Rough figures, taken from calculations and perturbed at random

Task: estimate the approximate HSE06 result for N on the C site beside Mg substituting for Si in 4H-SiC.
Answer: binding energy of the pair in charge state +1 0.78 eV

Task: estimate the approximate HSE06 result for the Sr_Hf substitutional defect adjacent to substitutional S on the O site in monoclinic HfO2 (remark: S_O–Sr_Hf(+4) may not be converged; the host may rearrange around Sr_Hf(0)).
Answer: energy released by the reaction S_O(+4) + Sr_Hf(0) → S_O–Sr_Hf(+4) 3.55 eV